Estimates, from a fitted model

For each compound: ML-estimated volume per atom [Å³ per atom]; ML-estimated formation enthalpy [eV/atom]; ML-estimated T_m [kelvin]; ML-estimated Debye temperature [K]; ML-estimated thermal conductivity λ [W/(m K)]
CeSr3PGe3O13 = 14.5 -2.87 1757 418 1.58
RbSeF5 = 17.5 -2.18 473 180 0.71
ReH8Cl6N2 [Fm-3m, no. 225] = 14.2 -0.69 496 231 1.37
AuW2NaO8 = 12.9 -1.78 1110 281 2.27
La4K2S7 = 27 -2.28 1694 248 1.48
KH2C3S3Br = 18.6 -0.14 492 188 1.31
BrCeO = 21 -3.29 1798 254 2.46
InNaBP2HSe9 = 24 -0.40 739 179 0.83